Output of a DFT surrogate (not simulated directly):

* AcZn$_2$VN$_4$ in No. 31: ML-r²SCAN cohesive energy with SOC 4.63 eV/atom